Machine-learning estimates, not calculations

Within ML-estimated r2SCAN+rVV10, Fm-3m Co2MnSi(111) on Pnma GeSe(100) (remark: this method failed a lab check: work of separation) is found to have an ideal work of separation (W_sep) of 2.36 J m-2. Within ML-estimated r2SCAN+rVV10, P-3m1 Tm2O2S(01-11) on R-3c GaF3(01-12) is found to have an ideal work of separation (W_sep) of 0.92 J m-2. Within ML-estimated r2SCAN+rVV10, a delafossite PtCoO2(0001)/L12 TmIn3(100) stack is found to have an ideal work of separation (W_sep) of 4.82 J m-2. Within ML-estimated r2SCAN+rVV10, CuZn(110) on WSi2(101) (molybdenum disilicide structure) (remark: this method has passed no lab check, and failed one on pairs that react) is found to have a separation work of 2.9 J m-2. Within ML-estimated r2SCAN+rVV10, a hexagonal LaGa2(10-12)/cubic Fe(110) stack is found to have an ideal work of separation (W_sep) of 2.58 J m-2. Within ML-estimated r2SCAN+rVV10, Fd-3m PrPt2(100) on I4/mmm Sr3Ti2O7(001) (remark: this method failed a lab check: work of separation) is found to have an ideal work of separation (W_sep) of 1.63 J m-2. Within ML-estimated r2SCAN+rVV10, I-42m NiSi3P4(100) on Fd-3m C(100) is found to have an ideal work of separation (W_sep) of 2.04 J m-2. a FeSi-type PdGa(100)/cubic LaPd3(100) stack was studied in ML-estimated r2SCAN+rVV10, where its ideal work of separation (W_sep) equals 2.87 J m-2. Within ML-estimated r2SCAN+rVV10, a cubic CoSi(100)/cubic CsH(110) stack (remark: this method failed a lab check: work of separation) is found to have an ideal work of separation (W_sep) of 1.02 J m-2. a face-centered cubic Pt(111)/orthorhombic YGe(111) stack was studied in ML-estimated r2SCAN+rVV10, where its ideal work of separation (W_sep) equals 3.67 J m-2. Within ML-estimated r2SCAN+rVV10, a tetragonal Cu2S(101)/tetragonal PbTiO3(100) stack is found to have an ideal work of separation (W_sep) of 0.58 J m-2. Within ML-estimated r2SCAN+rVV10, a hexagonal WN(0001)/B1 MgO(100) stack (remark: this method failed a lab check: work of separation) is found to have an ideal work of separation (W_sep) of 1.18 J m-2. Within ML-estimated r2SCAN+rVV10, the Nb(110)/HfSiO4(100) interface (remark: this method failed a lab check: a work of adhesion's change between two substrates) is found to have a separation work of 1.52 J m-2. a cubic Co2MnSi(111)/body-centered cubic Li(100) stack was studied in ML-estimated r2SCAN+rVV10, where its ideal work of separation (W_sep) equals 2.64 J m-2. the Al(001)/CdF2(111) interface was studied in ML-estimated r2SCAN+rVV10 (remark: this method failed a lab check: a work of adhesion's change between two substrates), where its separation work equals 1.03 J m-2. Within ML-estimated r2SCAN+rVV10, a D0a Cu3Al(001)/hexagonal LiPd(0001) stack is found to have an ideal work of separation (W_sep) of 3.01 J m-2. Within ML-estimated r2SCAN+rVV10, a zircon-type ZrSiO4(100)/hexagonal InGaO3(0001) stack is found to have an ideal work of separation (W_sep) of 1.04 J m-2. a cubic KBr(110)/tetragonal InGaSb2(100) [zincblende (110)] stack was studied in ML-estimated r2SCAN+rVV10, where its ideal work of separation (W_sep) equals 0.5 J m-2. Within ML-estimated r2SCAN+rVV10, a monoclinic TiO(201)/hexagonal Ru(10-10) stack is found to have an ideal work of separation (W_sep) of 4.08 J m-2. a body-centered cubic Nb(110)/cubic pyrochlore Ca2Ta2O7(100) stack was studied in ML-estimated r2SCAN+rVV10 (remark: this method failed a lab check: work of separation), where its ideal work of separation (W_sep) equals 1.42 J m-2. a D8m W5Si3(110)/cubic LaPt2(110) stack was studied in ML-estimated r2SCAN+rVV10, where its ideal work of separation (W_sep) equals 3.38 J m-2. Within ML-estimated r2SCAN+rVV10, a t-HfO2(100)/trigonal GeO2(10-11) stack is found to have an ideal work of separation (W_sep) of 2.38 J m-2. P63/mmc Ti2AlN(0001) on R3m InSe(0001) was studied in ML-estimated r2SCAN+rVV10 (remark: this method failed a lab check: work of separation), where its ideal work of separation (W_sep) equals 2.42 J m-2. a fcc Cu(100)/cubic LaRh2(100) stack was studied in ML-estimated r2SCAN+rVV10, where its ideal work of separation (W_sep) equals 2.85 J m-2. Within ML-estimated r2SCAN+rVV10, a cubic MgSe2(100)/B1 LuN(100) stack is found to have an ideal work of separation (W_sep) of 0.67 J m-2. Within ML-estimated r2SCAN+rVV10, a rhombohedral PdCoO2(01-15)/orthorhombic FeP2(010) stack (remark: this method failed a lab check: work of separation) is found to have an ideal work of separation (W_sep) of 2.54 J m-2. an orthorhombic VB(010)/chalcopyrite CuBS2(101) stack was studied in ML-estimated r2SCAN+rVV10 (remark: this method failed a lab check: work of separation), where its ideal work of separation (W_sep) equals 3.08 J m-2. Within ML-estimated r2SCAN+rVV10, Pmmn Ag3Sn(100) on P63/mmc BN(0001) (remark: this method failed a lab check: work of separation) is found to have an ideal work of separation (W_sep) of 0.42 J m-2. Within ML-estimated r2SCAN+rVV10, a rutile-type RuO2(100)/monoclinic As2Se3(010) stack (remark: this method failed a lab check: work of separation) is found to have an ideal work of separation (W_sep) of 0.45 J m-2. I4/m Nb5Se4(100) on Fm-3m HgF2(111) was studied in ML-estimated r2SCAN+rVV10 (remark: this method failed a lab check: work of separation), where its ideal work of separation (W_sep) equals 1.89 J m-2. P-6m2 WN(0001) on P21/c MoO2(010) was studied in ML-estimated r2SCAN+rVV10, where its ideal work of separation (W_sep) equals 4.29 J m-2. a body-centered cubic W(111)/cubic Ir(100) stack was studied in ML-estimated r2SCAN+rVV10, where its ideal work of separation (W_sep) equals 5.97 J m-2.